Estimates from a network trained on simulations for known or invented materials (not simulated directly)

With ML-DFT (r2SCAN), we obtain for FePt6 (R-3m, rhombohedral) an absolute value of the spin polarization at EF of 11 %.
Calculations on Ta6Fe4Pt5W15 (Pm-3m) with ML-DFT (r2SCAN) yield a Debye temperature TD of 354 K.
Calculations on La6Ir3Cd (P21/m, monoclinic) with ML-DFT (r2SCAN) yield an elastic tensor component C44 of 16 GPa.
Calculations on Ba2Ge2Te (I-42d, tetragonal) with ML-r²SCAN+rVV10 yield a predicted smallest same-k valence-to-conduction gap with SOC of 1.1 eV.